A fitted model's guesses for known or invented materials (not calculations)

formula; symmetry; system; functional; remark; result
triclinic SnV₂Br₆; P-1; -; ML-r²SCAN+rVV10; -; mh* 7.9 m₀
hexagonal CaMg₅; P-62m; -; ML-r2SCAN; -; bulk modulus B 33.1 GPa
MgV₂O₆(001) with a NdCd(111) overlayer; -; -; ML-r²SCAN+rVV10; this method failed a lab check; separation work 2.24 J/m2
InSb/AlGaSb (Al content 75%) interface, strained to In₀.₂₅Ga₀.₇₅Sb (001); -; -; ML-HSE06+SOC; this method failed a lab check; ΔEc (second layer relative to the first layer) 0.65 eV
amorphous P51Ni31As18 oxynitride with 5% N; -; -; ML-r²SCAN with HSE06's shift; "a learned potential made the glass; this method failed a lab check"; estimated optical band gap (Tauc) 5.09 eV
tetragonal IrPtGa₂; P4/mmm; neutral iridium monovacancy (V_Ir), Ir-rich regime; ML-r2SCAN; -; E_f -0.17 eV
tetragonal InC₂; P4₂/mmc; -; ML-r²SCAN+rVV10; -; formation energy per atom 0.26 eV atom⁻¹
orthorhombic Sc₄AsSe₃; Cmmm; -; ML-r2SCAN; -; formation energy per atom -1.81 eV atom⁻¹
Mn5TeSe4; R3m; -; ML-r2SCAN; -; static dielectric constant κ 8.8
tetragonal Zr₁₀AlBi₂As₁₂(110) surface; P-42m; -; an ML model of the study of adsorption in HSE06+D4 (starting from r²SCAN's structures); -; energy of adsorption of H₂O from the D4-corrected HSE06 hybrid functional -1.01 eV
tetragonal Ag₄IBr₂Cl; I-42m; -; ML-HSE06; -; optical permittivity ε_opt 3.94
CsAgI2; Cmcm; -; ML-r2SCAN; -; shear modulus G 5.9 GPa